Machine-learning estimates, not calculations

Task: estimate the ML-estimated r2SCAN+rVV10 result for P-6m2 WC(11-20) on Pm-3m ScPd3(111).
Answer: work of separation (WoS) 4.21 J/m2

Task: estimate the ML-estimated r2SCAN+rVV10 result for B2 TiRe(100) on a tetragonal Hf<sub>3</sub>Ge<sub>2</sub>(110) substrate.
Answer: work of separation (WoS) 5.41 J/m2

Task: estimate the ML-estimated r2SCAN+rVV10 result for hexagonal InN(0001)B on a rhombohedral Sb<sub>2</sub>Te<sub>2</sub>Se(0001) substrate.
Answer: work of separation (WoS) 0.54 J/m2

Task: estimate the ML-estimated r2SCAN+rVV10 result for tetragonal WB(001) on an A-type Nd<sub>2</sub>O<sub>3</sub>(01-11) substrate (remark: this method failed a lab check: work of separation).
Answer: work of separation (WoS) 1.47 J/m2

Q: What does ML-estimated r2SCAN+rVV10 give for hexagonal TiB<sub>2</sub>(10-11) on a fcc Pt(100) substrate?
A: The work of separation (WoS) is 5.04 J/m2.

Q: What does ML-estimated r2SCAN+rVV10 give for W(110) on Ta2O5(111) (B-type pentoxide structure) (remark: this method failed a lab check: a work of adhesion's change between two substrates)?
A: The interfacial cleavage energy is 1.9 J/m2.

Q: What does ML-estimated r2SCAN+rVV10 give for orthorhombic antiperovskite Sr<sub>3</sub>SiO(100) on a zinc-blende BeTe(110) substrate?
A: The work of separation (WoS) is 0.62 J/m2.

Task: estimate the ML-estimated r2SCAN+rVV10 result for cubic SrTl(100) on a rhombohedral NaBiO<sub>3</sub>(0001) substrate (remark: this method failed a lab check: work of separation).
Answer: work of separation (WoS) 3.99 J/m2

Task: estimate the ML-estimated r2SCAN+rVV10 result for hexagonal Mg(0001) on a CaCu5-type YCo<sub>5</sub>(11-21) substrate.
Answer: work of separation (WoS) 2.67 J/m2

Q: What does ML-estimated r2SCAN+rVV10 give for hexagonal Re(0001) on a cubic Mo<sub>3</sub>Si(100) substrate?
A: The work of separation (WoS) is 5.13 J/m2.

Q: What does ML-estimated r2SCAN+rVV10 give for Ca-terminated CaSnO<sub>3</sub>(010) with a Ba(110) overlayer (remark: this method failed a lab check: a work of adhesion's change between two substrates)?
A: The interfacial cleavage energy is 0.96 J/m2.

Q: What does ML-estimated r2SCAN+rVV10 give for hexagonal Cd(10-11) on a cubic TiN(100) substrate?
A: The work of separation (WoS) is 0.99 J/m2.

Q: What does ML-estimated r2SCAN+rVV10 give for orthorhombic ScGe<sub>2</sub>(010) on a monoclinic TaAs<sub>2</sub>(20-1) substrate?
A: The work of separation (WoS) is 2.28 J/m2.

Task: estimate the ML-estimated r2SCAN+rVV10 result for rutile RuO<sub>2</sub>(100) on a tetragonal Sn(101) substrate.
Answer: work of separation (WoS) 1.69 J/m2

Task: estimate the ML-estimated r2SCAN+rVV10 result for hexagonal Zr<sub>3</sub>Al<sub>3</sub>C<sub>5</sub>(0001) on a rhombohedral RbTmO<sub>2</sub>(10-14) substrate (remark: this method failed a lab check: work of separation).
Answer: work of separation (WoS) 1.52 J/m2

Task: estimate the ML-estimated r2SCAN+rVV10 result for L12 VRh<sub>3</sub>(110) on an orthorhombic Ca<sub>2</sub>SnO<sub>4</sub>(101) substrate (remark: this method failed a lab check: work of separation).
Answer: work of separation (WoS) 2.54 J/m2

Task: estimate the ML-estimated r2SCAN+rVV10 result for hexagonal Cd(10-10) on an orthorhombic Bi<sub>2</sub>S<sub>3</sub>(100) substrate (remark: this method failed a lab check: work of separation).
Answer: work of separation (WoS) 0.55 J/m2

Task: estimate the ML-estimated r2SCAN+rVV10 result for Cmcm Pd3S(110) on Fd-3m Bi2Sn2O7(110) (remark: this method failed a lab check: work of separation).
Answer: work of separation (WoS) 0.78 J/m2

Task: estimate the ML-estimated r2SCAN+rVV10 result for trigonal NiTe<sub>2</sub>(0001) on a hexagonal PdTe(10-10) substrate.
Answer: work of separation (WoS) 0.48 J/m2

Q: What does ML-estimated r2SCAN+rVV10 give for cubic GaAs(100) on a rhombohedral MoS<sub>2</sub>(0001) substrate?
A: The work of separation (WoS) is 0.32 J/m2.

Q: What does ML-estimated r2SCAN+rVV10 give for cubic ZrRu(111) on an orthorhombic BaTiO<sub>3</sub>(010) substrate (remark: this method failed a lab check: work of separation)?
A: The work of separation (WoS) is 2.12 J/m2.

Task: estimate the ML-estimated r2SCAN+rVV10 result for hexagonal La(0001) on a rhombohedral RbHoSe<sub>2</sub>(10-14) substrate (remark: this method failed a lab check: work of separation).
Answer: work of separation (WoS) 1.11 J/m2

Task: estimate the ML-estimated r2SCAN+rVV10 result for orthorhombic Pt<sub>2</sub>Ge<sub>3</sub>(100) on a monoclinic Zn<sub>2</sub>V<sub>2</sub>O<sub>7</sub>(021) substrate (remark: this method failed a lab check: work of separation).
Answer: work of separation (WoS) 1.15 J/m2

Q: What does ML-estimated r2SCAN+rVV10 give for Cu3Au(111) on C-ended Ti3AlC(111) (antiperovskite structure) (remark: this method has passed no lab check, and failed one on pairs that react)?
A: The interfacial cleavage energy is 3.04 J/m2.

Task: estimate the ML-estimated r2SCAN+rVV10 result for hexagonal Co(10-10) on an α-BiNbO<sub>4</sub>(100) substrate (remark: this method failed a lab check: work of separation).
Answer: work of separation (WoS) 1.63 J/m2

Q: What does ML-estimated r2SCAN+rVV10 give for hexagonal NiAs(10-10) on a sillenite Bi<sub>12</sub>SiO<sub>20</sub>(110) substrate (remark: this method failed a lab check: work of separation)?
A: The work of separation (WoS) is 0.74 J/m2.

Task: estimate the ML-estimated r2SCAN+rVV10 result for cubic LaH<sub>2</sub>(111) on an orthorhombic BaCO<sub>3</sub>(100) substrate (remark: this method failed a lab check: work of separation).
Answer: work of separation (WoS) 0.73 J/m2

Task: estimate the ML-estimated r2SCAN+rVV10 result for cubic TmAu(111) on a tetragonal Sr<sub>4</sub>P<sub>2</sub>O(110) substrate (remark: this method failed a lab check: work of separation).
Answer: work of separation (WoS) 1.4 J/m2

Q: What does ML-estimated r2SCAN+rVV10 give for tetragonal BaNb<sub>7</sub>O<sub>9</sub>(001) on a hexagonal WC(10-10) substrate?
A: The work of separation (WoS) is 2.93 J/m2.

Q: What does ML-estimated r2SCAN+rVV10 give for P6/mmm ScB2(10-11) on Pm-3m TiRe(110)?
A: The work of separation (WoS) is 4.49 J/m2.

Q: What does ML-estimated r2SCAN+rVV10 give for hexagonal La(0001) on a cubic Nb<sub>3</sub>Pt(111) substrate?
A: The work of separation (WoS) is 3.26 J/m2.

Task: estimate the ML-estimated r2SCAN+rVV10 result for bcc Nb(110) on a hexagonal Pd<sub>2</sub>Si(0001) substrate.
Answer: work of separation (WoS) 3.88 J/m2